Surrogate-model predictions for known or invented materials.

triclinic Bi$_3$AsO$_7$ (#2) by ML-r2SCAN -> strongest infrared line's intensity 1277 km/mol
monoclinic Na$_2$AuAlF$_6$ (#12), temperature: 300 K by ML-r2SCAN -> lattice thermal conductivity in 100 nm grains 2.1 W/(m K)
tetragonal Ca$_2$In$_3$Ga$_4$Mn (#115) by ML-r2SCAN -> interband ε2 (0.75 eV) 28
hexagonal Pr$_4$NSe$_3$Cl$_3$ (#186) by ML-HSE06 -> reflectance below the gap 0.16